Li8YMg2Al2Pd9 (Pnma) by ML-r2SCAN → bulk modulus B 75 GPa
amorphous silicon-antimony-tellurium-selenium (37 at.% Si, 37 at.% Sb, 17 at.% Te and 9 at.% Se) by an ML model of a learned potential → specific mass 4.85 g cm⁻³
ordered Cs0.8Na0.2NbO3 (Pm) by ML-r2SCANh (remark: without LO-TO splitting) → top zone-centre optical mode 894 cm⁻¹
Na2Ni3S4 (Fddd) by ML-r2SCAN → static relative permittivity 11.8
amorphous Mg25Hf16.7O58.3 by ML-r2SCAN (remark: a learned potential made the glass) → static dielectric constant ε0 14.7
ZnGa2Se4(100)/CaS(100) interface by ML-r2SCAN+rVV10 (remark: this method failed a lab check) → ideal work of separation 0.20 J/m2
NiMn4 (I4/mmm) by ML-r2SCAN → bulk modulus B 99 GPa
Ca2Be3Zn4P2N4 (R-3m), (10-14) surface, from the bulk band edges by ML-r2SCAN → IP 3.50 eV
TmAgSb2 (P4/nmm) by ML-r2SCAN → shear modulus G 30.7 GPa
amorphous Zn23Si18O59 by ML-r2SCAN (remark: a learned potential made the glass) → static dielectric constant ε0 8.0
LaMg4Si4N9 (P6_3mc) by ML-HSE06 → optical dielectric constant 4.48
GeF (R-3m) by ML-HSE06 → predicted Eg 0.57 eV
Ba3YBiS6 (R-3c) by ML-r2SCAN and r2SCAN+rVV10 → static relative permittivity 18.3
Al(100)/Th3P4(100) interface by ML-r2SCAN+rVV10 (remark: this method failed a lab check) → ideal work of separation 1.54 J/m2
interface of In0.3125Ga0.6875As with In0.625Ga0.375As, coherently strained to (001)-oriented GaAs0.0625Sb0.9375 by ML-HSE06+SOC (remark: this method failed a lab check) → CBO (In0.625Ga0.375As − In0.3125Ga0.6875As) -0.05 eV
Ni6Sb3P8Se8S12O3 (C2/m) by ML-r2SCAN+rVV10 → r2SCAN-BTE orientationally averaged lattice thermal conductivity at 300 K in the isotopically pure limit 1.72 W/(m K)
Sb (R-3m), single nickel impurity atom by ML-r2SCAN+rVV10 → solution energy referenced to the solute's elemental chemical potential 0.98 eV
amorphous Ta72N28 at 2.393 g/cm³ by ML-r2SCAN+rVV10 (remark: a learned potential made the glass) → Young's modulus E 244 GPa
Y18In3Ga10Co12 (P2) by ML-r2SCAN → predicted Eg 0.00 eV
Na4Ca6Y2Ti8O27 (C2/c) by ML-r2SCANh → optical dielectric constant 4.21
Ca4Fe2BiBO10 (Pbam) by ML-HSE06 → optical dielectric constant 4.13
Bi3Ga3B2SnO14 (P321) by ML-HSE06 → predicted Eg 4.34 eV
K2SbO2(VO4) (Pnma) by ML-r2SCAN → shear modulus G 25.5 GPa
ordered Ga0.5In0.5Sb (P-4m2), (001)-oriented surface, from the bulk band edges by ML-HSE06 → IP 4.54 eV
crystalline OsC on top of a-Al2O3 by ML-r2SCAN (remark: a learned potential made the glass; this method failed a lab check) → effective work function (EWF) 4.58 eV
amorphous SiO2–HfO2 dielectric stack incorporating a layer of Tb–Zr–O with cation fractions of 50% Tb and 50% Zr by ML-r2SCAN (remark: a learned potential made the glass; this method failed a lab check; the HfO2 is largely crystalline) → ΔVth -0.247 V
P2S3 (P-1), Si substitutional on P (SiP) by ML-r2SCAN+rVV10 with HSE06 band edges (remark: further charges may be stable) → acceptor ionization energy (0/-1) 1.33 eV
La2TiRuO6 (P2_1/c), neutral missing O atom (VO), O-rich regime by ML-r2SCAN → E_f 5.00 eV
Eu2SiIr2Au2 (R-3m) by ML-HSE06 → predicted Eg 0.00 eV
Pm-3m HoMg(111) on Fm-3m PbTe(110) by ML-r2SCAN+rVV10 (remark: this method failed a lab check) → ideal work of separation 2.14 J/m2
SmBaGe2 (Immm), (109)-oriented surface by ML-r2SCAN → specific surface energy 0.65 J/m2
NiWO4 (I4_1/amd) by ML-HSE06 → enthalpy of formation -1.80 eV per atom